Surrogate-model predictions

crystal; space group; system; method; result
Cu2O; Pn-3m; Te on O's site next to interstitial vanadium (V, which isn't a vacancy); ML-HSE06; pair binding energy (isolated defects minus complex) for (Te_O–vanadium_i)⁺ from Te_O⁰ + vanadium_i⁺ 0.34 eV
zinc-blende GaAs; -; Ag–Si complex (Ag_Ga–Si_As); ML-estimated HSE06; pair binding energy (isolated defects minus complex) for (Ag_Ga–Si_As)⁰ from Ag_Ga⁰ + Si_As⁻ + h⁺ 0.46 eV
quartz (SiO2); P3221, no. 154; Be–H complex (Be_Si–H_i); surrogate HSE06; pair binding energy (isolated defects minus complex) for (Be_Si–H_i)⁰ from Be_Si⁻ + H_i⁺ 2.51 eV
2H-MoS2; P63/mmc, no. 194; Ti–Y complex (Ti_Mo–Y_Mo); ML-HSE06; pair binding energy (isolated defects minus complex) for (Ti_Mo–Y_Mo)²⁻ from Ti_Mo⁻ + Y_Mo⁻ -0.01 eV
monoclinic HfO2; P21/c, no. 14; F–Se complex (F_O–Se_O); ML-estimated HSE06; pair binding energy (isolated defects minus complex) for (F_O–Se_O)³⁺ from F_O⁺ + Se_O²⁺ -0.13 eV
wurtzite AlN; P63mc; C on Al's site next to In on Al's site; ML-HSE06; pair binding energy (isolated defects minus complex) for Fermi level at the valence band maximum 0.29 eV
h-BN; P63/mmc, no. 194; Fe–Co complex (Fe_B–Co_i); estimated HSE06; pair binding energy (isolated defects minus complex) for (Fe_B–Co_i)⁺ from Fe_B⁰ + Co_i⁺ 1.65 eV
diamond cubic Si; Fd-3m, no. 227; vanadium interstitial defect adjacent to a vanadium interstitial defect; estimated HSE06; pair binding energy (isolated defects minus complex) for (vanadium_i–vanadium_i)⁰ from vanadium_i⁰ + vanadium_i⁰ 1.5 eV
4H-SiC; P63mc; Al on Si's site next to I on C's site; surrogate HSE06; pair binding energy (isolated defects minus complex) for Fermi level at the conduction band minimum 0.43 eV
wurtzite GaN; P63mc, no. 186; Ga–vacancy complex (Ga_N–v_N); surrogate HSE06; pair binding energy (isolated defects minus complex) for (Ga_N–v_N)⁵⁺ from Ga_N⁴⁺ + v_N⁺ -0.96 eV
Ge-I; -; Bi–Be complex (Bi_Ge–Be_i); estimated HSE06; pair binding energy (isolated defects minus complex) for (Bi_Ge–Be_i)⁺ from Bi_Ge⁺ + Be_i⁰ 0.44 eV
beta-Ga2O3; -; As–Li complex (As_O–Li_Ga); estimated HSE06; pair binding energy (isolated defects minus complex) for (As_O–Li_Ga)⁵⁺ from As_O⁵⁺ + Li_Ga⁰ 6.2 eV
InGaZnO4; P2/m; Mg on Ga's site next to Y on Ga's site, an ordered alloy; ML-predicted HSE06; pair binding energy (isolated defects minus complex) for (Mg_Ga–Y_Ga)⁻ from Mg_Ga⁻ + Y_Ga⁰ 0.05 eV
hafnon (HfSiO4); -; Sr–Y complex (Sr_Si–Y_Hf); surrogate HSE06; pair binding energy (isolated defects minus complex) for neutral defects 1.21 eV
m-ZrO2; -; Al–Be complex (Al_Zr–Be_i); estimated HSE06; pair binding energy (isolated defects minus complex) for (Al_Zr–Be_i)²⁺ from Al_Zr⁰ + Be_i²⁺ 0.76 eV
zinc-blende GaP; F-43m; Mn on Ga's site next to interstitial O; ML-estimated HSE06; pair binding energy (isolated defects minus complex) for neutral defects 0.46 eV
alpha-CaF2; -; Ta–vacancy complex (Ta_Ca–v_Ca); ML-estimated HSE06; pair binding energy (isolated defects minus complex) for (Ta_Ca–v_Ca)⁺ from Ta_Ca³⁺ + v_Ca²⁻ 2.55 eV
tetragonal SrTiO3; I4/mcm, no. 140; Cl–Zn complex (Cl_O–Zn_Ti); ML-predicted HSE06; pair binding energy (isolated defects minus complex) for (Cl_O–Zn_Ti)⁺ from Cl_O⁺ + Zn_Ti⁰ 0.5 eV
α-Al2O3; R-3c; Ba on Al's site next to F on O's site; surrogate HSE06; pair binding energy (isolated defects minus complex) for (Ba_Al–F_O)⁰ from Ba_Al⁻ + F_O⁺ 1.22 eV
hexagonal La2O3; -; Cu–Ge complex (Cu_La–Ge_La); ML-predicted HSE06; pair binding energy (isolated defects minus complex) for (Cu_La–Ge_La)⁰ from Cu_La⁻ + Ge_La⁺ 0.59 eV
C; Fd-3m; B on C's site next to interstitial N; ML-HSE06; pair binding energy (isolated defects minus complex) for Fermi level at the valence band maximum 2.15 eV
rutile SnO2; -; C–S complex (C_Sn–S_O); estimated HSE06; pair binding energy (isolated defects minus complex) for Fermi level in the middle of the gap 2.03 eV
wurtzite ZnO; P63mc, no. 186; Cl–Y complex (Cl_O–Y_Zn); ML-estimated HSE06; pair binding energy (isolated defects minus complex) for neutral defects -0.66 eV
cubic Y2O3; -; Hf–Zn complex (Hf_Y–Zn_Y); estimated HSE06; pair binding energy (isolated defects minus complex) for (Hf_Y–Zn_Y)³⁻ from Hf_Y⁰ + Zn_Y³⁻ 0.48 eV